| Crystal | Symmetry | Theory | Plasmonic quality factor −ε_1/ε_2 at 633 nm |
|---|---|---|---|
| AuSc4As | P4/mcc | ML-r²SCAN | 0.11 |
| ZnPd6Al | P4/mmm | ML-r²SCAN | 0.17 |
| Ga3Rh2Pd | Cmcm | ML-r²SCAN | 0.22 |
| Sn4Zn3RhBa2 | P-4m2 | ML-r²SCAN | 0.19 |
| HfTc10Ge6RhW4 | P3m1 | ML-r²SCAN | 0.00 |
| Sr9La13Mg39O3 | P-6m2 | ML-r²SCAN | 0.75 |
| Mg5Pd2Sc | I4/mmm | ML-r²SCAN | 0.64 |
| Al3RhEu4 | Pmm2 | ML-r²SCAN | 0.18 |
| Hg2AuEu | Cmcm | ML-r²SCAN | 0.32 |
| Sn3Pd4Mg | I4/mmm | ML-r²SCAN | 0.80 |
| ordered Ba0.5Ca0.5CuSi | P-3m1 | ML-r²SCAN | 0.72 |
| Bi2GaSn | P-4m2 | ML-r2SCAN+rVV10 | 0.33 |
| AlAg2La2 | Immm | ML-r²SCAN | 0.52 |
| Zn3FeSn4Rh8 | C2221 | ML-r²SCAN | 0.00 |
| Ni14Cu3BaGe5 | Cmcm | ML-r²SCAN | 0.40 |
| Y4BAs3 | R-3m | ML-r²SCAN | 0.01 |